## P-4m2 AlGaAs2(001) [zincblende (100)] on R-3m Sr3V2O8(01-12)
ML-r²SCAN+rVV10 results
remark: this method failed a lab check
separation work: 0.82 J m-2